At the ML-DFT-r2SCAN level, ZrMn2 (#227) (remark: without LO-TO splitting) shows a top zone-centre optical mode of 294 1/cm. At the ML-DFT-r2SCAN level, K3Pd8Hg (R-3m) shows a bulk modulus of 80 GPa. At the ML-r2SCAN with hybrid band edges level, amorphous Ge0.8B0.2O1.9 on Ge (remark: a learned potential made the glass; this method failed a lab check) shows an electron tunneling barrier of 1.9 eV. According to ML-HSE06 with spin–orbit coupling, the junction between AlAsSb (81.25% Sb) and In0.9375Ga0.0625As0.8125Sb0.1875, (001) orientation, at the in-plane lattice constant of AlP0.1875Sb0.8125 (remark: this method failed a lab check) has a VBO (AlAs0.1875Sb0.8125 relative to In0.9375Ga0.0625As0.8125Sb0.1875) of -0.1 eV. At the ML-DFT-HSE06 level, K3Rb(O2)4 (#121) shows a predicted VBM–CBM gap of 2.5 eV. At the ML model of a dielectric-dependent hybrid with spin–orbit coupling level, the junction between AgNbO3 and SrZr0.5Sn0.5O3, (001) orientation, at the in-plane lattice constant of Ba0.5Sr0.5Zr0.25Ti0.75O3 (remark: this method failed a lab check) shows a VBO (AgNbO3 relative to SrZr0.5Sn0.5O3) of 1.4 eV. According to ML-DFT-r2SCAN, disilver chromate (Ag2CrO4) (#70) has an effective mass of electrons of 1.7 m0. According to ML-DFT-r2SCAN, HfZrPd2Au2In2 (P-4m2) has a bulk modulus of 147 GPa. At the ML model of a dielectric-dependent hybrid with spin–orbit coupling level, the junction between LaAl0.25Lu0.75O3 and SrSn0.5Ti0.5O3, (001) orientation, at the in-plane lattice constant of SrTiO3 (remark: this method failed a lab check) shows a CBO (SrSn0.5Ti0.5O3 relative to LaAl0.25Lu0.75O3) of -1.9 eV. At the ML-DFT-HSE06 level, the point defect U_La in La2KGaSe5 (#36) (remark: further charges may be stable) shows a trap level Et − Ev (-1/0) of 1.4 eV. At the ML-r2SCAN+rVV10 level, a-Li45.1Ge8.5Ga2.8O43.7 (remark: a learned potential made the glass) shows a modulus of elasticity of 78 GPa. According to ML-r2SCAN+rVV10 with HSE06 band edges, Fe(110) deposited on Li2CO3(001) (zabuyelite type) has an electron injection barrier of 3.5 eV. At the ML model of a dielectric-dependent hybrid with spin–orbit coupling level, BiAl0.75Sc0.25O3/SrTiO3 on AgTaO3(001) (remark: this method failed a lab check) shows a VBO (BiAl0.75Sc0.25O3 relative to SrTiO3) of 0.5 eV. At the ML-DFT-r2SCAN level, Ba3CrN3 (#176) shows a heat of formation of -0.9 eV atom⁻¹. According to ML-r2SCAN+rVV10, K3Rb2Tl3In4F12 (#2) has an effective hole mass of 1.5 m0. At the ML-r2SCAN+rVV10 with HSE06 band edges level, BaMoO3(100) (Pm-3m) on LuNbO4(110) (C2/c) (remark: this method failed a lab check) shows an electron injection barrier of 1.3 eV.